To the reader: each result here is what a machine-learned model estimates the named functional would give, not a calculation or measurement. Some random noise has been added.

For a system consisting of interstitial W and one N atom in place of a host O atom side by side in Sc2O3, the ML-HSE06 pair stabilization energy (energy saved by combining two neutral defects into a neutral complex) is about 4.4 eV.
ML-HSE06 | the La-on-Si substitution and the Si vacancy side by side in Si3N4 | binding energy (cost of moving the two defects far apart, all species neutral) | 4.0 eV
Turning to an extra S atom between lattice sites immediately neighbouring the In-on-La substitution in hexagonal La2O3, the ML-HSE06 defect binding energy (pair and separate parts all uncharged, positive means bound) amounts to about 1.4 eV.
When a single P atom replacing O adjacent to Ca substituting for Hf in HfO2 (P21/c) is treated with ML-HSE06, the pair stabilization energy (energy saved by combining two neutral defects into a neutral complex) is 3.2 eV.
